crystal  space group  case  method  remark  result
Zn (0001) on top of β-YF3-structured YF₃ (001)  -  -  ML-r²SCAN+rVV10  this method failed a lab check  separation work 0.44 J m⁻²
Zr₂VC₃  I4/mmm  -  ML-r2SCAN  -  room-temperature resistivity 46.1 micro-ohm cm
Tm4Zr3O12  P-1  (01-1) surface, from the bulk band edges  ML-HSE06  4f levels left out  VBM depth below vacuum 7.47 eV
LaCa2Bi2  Fmm2  -  ML-HSE06  -  predicted energy band gap 0.00 eV